compound, symmetry, functional, estimated electronic band gap [eV]
monoclinic Ag₂Mg(SeO₃)₂, C2/m, ML-HSE, 3.57
tetragonal Ag₄SnF₁₀, I4/m, ML-HSE, 0.00
tetragonal ZnBeSe₂, I4̄2d, ML-DD-RSH-CAM with spin-orbit coupling, 3.95
monoclinic CrGdO₃, Cc, ML-HSE, 4.29
monoclinic Na₂ZnSiSe₃S, Pc, ML-evGW0, 4.49
monoclinic Cs₂KInI₄, Pc, ML-HSE, 3.51
orthorhombic Sr₄Bi₂S, Pbam, ML-HSE, 0.75
monoclinic barium calcium tungstate (Ba₂CaWO₆), C2/m, ML-GW (G0W0 from r²SCAN), 4.84
orthorhombic Cs₂Cu₂ThTe₄, Pnnm, ML-HSE, 1.34
orthorhombic RbLuSeTe, I2₁2₁2₁, ML-HSE, 2.32
rhombohedral lutetium carbodiimide (Lu₂(CN₂)₃), R3̄c, ML-HSE, 5.28
trigonal ScZnPS, P3m1, ML-evGW0, 1.75